Surrogate-model predictions

F-43m BAs(110) on Fm-3m KI(100) by ML-estimated r2SCAN+rVV10 → work of separation (WoS) 0.28 J/m^2
Fm-3m BaSe(100) on R-3m MgAl2Se4(0001) by ML-estimated r2SCAN+rVV10 → work of separation (WoS) 0.27 J/m^2
AuSn4(001) (Ccce)/hafnium silicate (100) (I41/amd) interface by ML-estimated r2SCAN+rVV10 (remark: this method failed a lab check: work of separation) → work of separation (WoS) 0.57 J/m^2
P63/mmc PtSn(10-10) on Fm-3m Cu(100) by ML-estimated r2SCAN+rVV10 → work of separation (WoS) 2.17 J/m^2
zirconium monotelluride (10-10) (P-6m2)/niobium monoxide (100) (Pm-3m) interface by ML-estimated r2SCAN+rVV10 → work of separation (WoS) 1.52 J/m^2
ditantalum nitride (11-2-1) (P-31m)/rhodium(111) (Fm-3m) interface by ML-estimated r2SCAN+rVV10 → work of separation (WoS) 5.13 J/m^2
Ni(111) on PtSi(011) (MnP structure) by ML-estimated r2SCAN+rVV10 (remark: this method has passed no lab check, and failed one on pairs that react) → interfacial cleavage energy 3.57 J/m^2
Co2AlSi2(11-20) (P-3m1)/silver thiophosphate (100) (Pmn21) interface by ML-estimated r2SCAN+rVV10 (remark: this method failed a lab check: work of separation) → work of separation (WoS) 1.06 J/m^2
Pm-3m SrMg(100) on Pm-3n V3Si(100) by ML-estimated r2SCAN+rVV10 → work of separation (WoS) 2.31 J/m^2
Fm-3m PbS(100) on Pn-3m Cu2O(110) by ML-estimated r2SCAN+rVV10 → work of separation (WoS) 1.27 J/m^2
trivanadium silicide (110) (Pm-3n)/trinickel silicide (100) (Pm-3m) interface by ML-estimated r2SCAN+rVV10 → work of separation (WoS) 5.14 J/m^2
CuAu(101) coating on magnesium fluoride (101) (rutile type) by ML-estimated r2SCAN+rVV10 (remark: this method failed a lab check: a work of adhesion's change between two substrates) → interfacial cleavage energy 0.49 J/m^2
I4/mmm VNi3(112) on Fm-3m Au(111) by ML-estimated r2SCAN+rVV10 → work of separation (WoS) 3.42 J/m^2
CuAu(101) coating on platinum silicide (210) (MnP type) by ML-estimated r2SCAN+rVV10 (remark: this method has passed no lab check, and failed one on pairs that react) → interfacial cleavage energy 2.36 J/m^2
TiW(110) (Fd-3m) [bcc (110)]/lanthanum oxyfluoride (101) (P4/nmm) interface by ML-estimated r2SCAN+rVV10 (remark: this method failed a lab check: work of separation) → work of separation (WoS) 1.41 J/m^2
dicobalt boride (101) (I4/mcm)/nickel monoboride (110) (Cmcm) interface by ML-estimated r2SCAN+rVV10 → work of separation (WoS) 4.32 J/m^2